Rough figures, taken from calculations and perturbed at random.

For the Ti3AlC2–c-BN(110) interface (remark: this method failed its lab check), the electron barrier expected from approximate r²SCAN with HSE06 band edges is 3.30 eV.
Property: electron barrier; system: hexagonal V2AlC(0001) on top of InSe(0001) [P63/mmc] (remark: this method failed a lab check: a barrier's change between two metals on one substrate); approximate r²SCAN+rVV10 with HSE06 band edges value: 0.16 eV.
The value we adopt for the approximate r²SCAN+rVV10 with HSE06 band edges electron barrier of Pm-3m ScPt3(100) on P21/c ZnAs2(100) (remark: this method failed a lab check: a barrier's change between two metals on one substrate) is about 0.56 eV.
Approximate r²SCAN+rVV10 with HSE06 band edges puts the electron barrier for monolayer WSi2N4 on Ti2CCl2 (remark: this method failed a lab check: a barrier's change between two contacts, against spectra) at about 2.13 eV.
The short answer is that the approximate r²SCAN with HSE06 band edges electron barrier for Be on Si(001) is 0.6 eV.
Using approximate r²SCAN with HSE06 band edges, we find that the electron barrier for Mo2S3 on 3C-SiC(001) (remark: this method failed its lab check) is 0.2 eV.
